ML-HSE06 hybrid DFT gives Br on O's site in Ba2TiO4 in P21/c (remark: further charges may be stable) a (+1/0) donor level above the valence band of 4.3 eV.
ML-HSE06 hybrid DFT predicts that N vacancy in SrY2GeN4 in Cmcm (remark: further charges may be stable) has a (+1/0) donor level above the valence band of 2.0 eV.
ML-r²SCAN with HSE06 band edges predicts that an O substitutional on N in rhombohedral B9MgN in R-3m, rhombohedral (remark: further charges may be stable) has a (+1/0) donor level above the valence band of 2.4 eV.
ML-DD-RSH-CAM gives a S substitutional on N in hexagonal BN3Sn3 in P6_3/m, hexagonal (remark: further charges may be stable) a (+1/0) donor level above the valence band of 0.7 eV.
ML-r²SCAN with HSE06 band edges predicts that a Cl substitutional on O in rhombohedral Lu3O6Sc in R-3, rhombohedral (remark: further charges may be stable) has a (+1/0) donor level above the valence band of 5.1 eV.
ML-r²SCAN with HSE06 band edges gives Sm on Ba's site in BaWO4 in P21/c (remark: further charges may be stable; 4f levels left out) a (+1/0) donor level above the valence band of 4.2 eV.
ML-HSE06 hybrid DFT predicts that a Zr-on-Te antisite defect in monoclinic S4TeZr in P2/m, monoclinic (remark: further charges may be stable) has a (+1/0) donor level above the valence band of 0.1 eV.
ML-r²SCAN with HSE06 band edges predicts that an interstitial H atom in tetragonal PZT 50/50 in P4mm, tetragonal (remark: further charges may be stable) has a (+1/0) donor level above the valence band of 2.9 eV.
ML-r²SCAN with HSE06 band edges gives a Na substitutional on Ca in rhombohedral tricalcium uranate in R-3, rhombohedral (remark: further charges may be stable) a (+1/0) donor level above the valence band of 0.7 eV.
ML-r²SCAN with HSE06 band edges predicts that a vacancy on the O sublattice in monoclinic Au2O11S4 in C2/c, monoclinic (remark: further charges may be stable) has a (+1/0) donor level above the valence band of 0.8 eV.
ML-r²SCAN with HSE06 band edges predicts that a Cl substitutional on Se in ullmannite-type BiIrSe (remark: further charges may be stable) has a (+1/0) donor level above the valence band of 1.1 eV.
ML-HSE06 hybrid DFT predicts that Ce on Sr's site in MgSr2S3 in Fdd2 (remark: further charges may be stable) has a (+1/0) donor level above the valence band of 3.3 eV.
ML-HSE06 hybrid DFT gives a vacancy on the Li sublattice in monoclinic LiSbSe2 in Cc, monoclinic (remark: further charges may be stable) a (+1/0) donor level above the valence band of 0.1 eV.
ML-r²SCAN with HSE06 band edges predicts that a Pm substitutional on Zn in orthorhombic MnO3Zn2 in Pmc2_1, orthorhombic (remark: further charges may be stable; 4f levels left out) has a (+1/0) donor level above the valence band of 2.0 eV.
ML-HSE06 hybrid DFT predicts that a C substitutional on O in monoclinic In4Na2O13PdSi2 in C2, monoclinic (remark: further charges may be stable) has a (+1/0) donor level above the valence band of 2.0 eV.
ML-HSE06 hybrid DFT gives a P substitutional on Si in tetragonal Ag2BeSe4Si in I-4, tetragonal (remark: further charges may be stable) a (+1/0) donor level above the valence band of 1.6 eV.
ML-HSE06 hybrid DFT gives a vacancy on the Be sublattice in trigonal Be3K3P15Sb2 in P3m1, trigonal (remark: further charges may be stable) a (+1/0) donor level above the valence band of 0.2 eV.
ML-r²SCAN with HSE06 band edges predicts that an interstitial H atom in trigonal CaCu2S2 in P-3m1, trigonal (remark: further charges may be stable) has a (+1/0) donor level above the valence band of 0.9 eV.
ML-r²SCAN+rVV10 with HSE06 band edges gives interstitial As in Al2AsP in R3m (remark: further charges may be stable) a (+1/0) donor level above the valence band of 1.0 eV.
ML-HSE06 hybrid DFT gives a La substitutional on Sr in tetragonal Mg3N4SiSr in I4_1/a, tetragonal (remark: further charges may be stable) a (+1/0) donor level above the valence band of 3.5 eV.
ML-r²SCAN with HSE06 band edges gives an Al substitutional on Mg in monoclinic AsMgPSi in Cc, monoclinic (remark: further charges may be stable) a (+1/0) donor level above the valence band of 1.8 eV.
ML-HSE06 hybrid DFT predicts that Si vacancy in Ba4Ca2Si3 in Fm-3m (remark: further charges may be stable) has a (+1/0) donor level above the valence band of 0.5 eV.
ML-HSE06 hybrid DFT predicts that a N interstitial in monoclinic Ga3N4Y in Cm, monoclinic (remark: further charges may be stable) has a (+1/0) donor level above the valence band of 1.3 eV.
ML-r²SCAN with HSE06 band edges gives In on O's site in MgV2O6 in C2/m (remark: further charges may be stable) a (+1/0) donor level above the valence band of 3.0 eV.
ML-DD-RSH-CAM gives Te on Mg's site in MgCd3Te4 in P-43m (remark: further charges may be stable) a (+1/0) donor level above the valence band of 0.8 eV.
ML-DD-RSH-CAM gives Ni on Li's site in Li8N2Se in I41md (remark: further charges may be stable) a (+1/0) donor level above the valence band of 2.3 eV.
ML-r²SCAN with HSE06 band edges predicts that a C substitutional on O in tetragonal boron phosphate in I-4, tetragonal (remark: further charges may be stable) has a (+1/0) donor level above the valence band of 3.1 eV.
ML-HSE06 hybrid DFT gives B vacancy in BaB2C2 in Fddd (remark: further charges may be stable) a (+1/0) donor level above the valence band of 0.7 eV.
ML-HSE06 hybrid DFT predicts that a Nb-on-La antisite defect in tetragonal lanthanum niobate in I4_1/a, tetragonal (remark: further charges may be stable) has a (+1/0) donor level above the valence band of 4.1 eV.
ML-HSE06 hybrid DFT gives Ce on Cd's site in CdZn4Te4S in Imm2 (remark: further charges may be stable) a (+1/0) donor level above the valence band of 1.9 eV.
ML-DD-RSH-CAM gives S on Hg's site in HgMg3S4 in P-43m (remark: further charges may be stable) a (+1/0) donor level above the valence band of 1.5 eV.
ML-HSE06 hybrid DFT gives a vacancy on the Si sublattice in monoclinic As7S6Si7Y in P2_1/c, monoclinic (remark: further charges may be stable) a (+1/0) donor level above the valence band of 0.3 eV.